# Predictions of a model fitted to DFT for possibly hypothetical materials

crystal & space group & system & theory & remark & result \\
\hline
Ga in Pd at 800 K & - & - & ML-DFT-r2SCAN & - & free energy of segregation to grain boundaries -0.2 eV \\
Hf6IrAl & Pm-3, #200 & neutral vacant Hf site, Hf-rich growth conditions & ML-DFT-r2SCAN & - & formation energy 2.0 eV \\
(21-30) Ti2PtAl3 surface & P63/mmc, #194 & - & ML-DFT-r2SCAN & - & work function 4.1 eV \\
K2ZrS3 & C2/m, #12 & - & ML-r²SCANh & - & predicted band gap 2.9 eV \\
Pd(111)/antifluorite-structured Na2O(110) & - & - & ML-r²SCAN+rVV10 with HSE06 band edges & - & electron barrier 1.4 eV \\
GaAs1−xSbx (x = 0.8125)/In0.8125Al0.1875As0.6875P0.3125 interface (substrate: GaSb(001)) & - & - & ML-HSE06 with spin–orbit coupling & this method failed a lab check & electron barrier from the first layer into the second -0.3 eV \\
Ru(0001) on KBr(110) (rock salt structure) & - & - & ML-r²SCAN+rVV10 with HSE06 band edges & - & electron barrier 2.1 eV \\
Li2C2O4 & P21/c & (102) surface & ML-DFT-r2SCAN & - & ionization energy 6.5 eV \\